Surrogate-model predictions

Q: What does surrogate r2SCAN+rVV10 give for cubic LiZn (111)/hexagonal Mg (0001)?
A: The ideal work of separation (W_sep) is 1.1 J/m².